Surrogate-model predictions for materials that may not exist

compound & functional & grain boundary segregation free energy [eV] \\
\hline
cadmium in aluminum at 800 K & ML-r²SCAN & -0.37 \\
Tl in Ti at 500 K & ML-r²SCAN & -0.34 \\
tin in gold at 600 K & ML-r²SCAN & -0.33 \\
potassium in tantalum at 850 K & ML-r²SCAN & -1.72 \\
Ru in Al at 400 K & ML-r²SCAN & -0.49 \\
sulfur in aluminum at 450 K & ML-r²SCAN & -1.09 \\
manganese in aluminum at 500 K & ML-r²SCAN & -0.10 \\
hydrogen in ruthenium at 400 K & ML-r²SCAN & -0.53 \\
zirconium in rhodium at 850 K & ML-r²SCAN & -0.53 \\
lithium in gold at 750 K & ML-r²SCAN & -0.08 \\
technetium in copper at 850 K & ML-r²SCAN & -0.29 \\
vanadium in aluminum at 600 K & ML-r²SCAN & -0.22 \\
barium in molybdenum at 700 K & ML-r²SCAN & -2.53 \\
strontium in copper at 400 K & ML-r²SCAN & -2.00 \\
molybdenum in rhodium at 850 K & ML-r²SCAN & -0.16 \\
cadmium in cobalt at 450 K & ML-r²SCAN & -0.68 \\
Pb in Ru at 600 K & ML-r²SCAN & -1.01 \\
thallium in silver at 400 K & ML-r²SCAN & -0.28 \\
lanthanum in silver at 650 K & ML-r²SCAN & -0.92 \\
zirconium in cobalt at 650 K & ML-r²SCAN & -0.99 \\
arsenic in copper at 800 K & ML-r²SCAN & -0.58 \\
yttrium in copper at 700 K & ML-r²SCAN & -1.42 \\
tin in gold at 800 K & ML-r²SCAN & -0.32 \\
Mn in Ti at 900 K & ML-r²SCAN & -0.17 \\